Estimates, from a fitted model

Columns: ML-estimated band gap [eV]; ML-estimated Debye θ [K]
Dy₃Ga₀.₃Al₀.₂SiS₇ 2.60 300
K₀.₂Cs₁.₈NaCoCl₆ 2.79 180
GaAg(WO₄)₂ 3.13 330
Cs₀.₈₅K₀.₁₅AsSe₂ 1.82 130
Li9Al4Sb3Te18 0.88 170
La₂IClO₂ 5.10 230
KGaS₂ (potassium thiogallate) 3.65 250
TeS₂ (tellurium disulfide) 1.82 180
NaOsS3 0.55 250
Zn2FeClO3 2.23 360
YbV₂NdO₈ (I4₁/amd) 3.45 400
C₁₉.₉₅Se₀.₀₅H₁₇N₃O₃ 2.20 290
Mn₀.₉Ni₀.₁Br₂ 4.10 160
Cs₂TeI₅Br 1.55 110
SrSnN2 1.83 430
K₂GaSbS₅ 2.46 210